BaCa$_4$Ag$_2$ (P2$_1$/m) was studied in ML-DFT-r2SCAN, where its plasma frequency equals 2.39 eV.
Within ML-DFT-r2SCAN, Sc$_5$GePd$_7$Au$_2$ (Cmcm) is found to have a plasma frequency of 3.41 eV.
Within ML-DFT-r2SCAN, La$_2$Sn$_3$O$_9$ (I23) is found to have an electron effective mass of 0.38 m_e.
Within ML-DFT-r2SCAN, amorphous SiO$_2$/HfO$_2$ with a mixed-oxide dipole layer (75% Ti, 25% Pa) (remark: a learned potential made the glass; this method failed a lab check; the HfO2 is largely crystalline) is found to have a threshold shift of -0.118 V.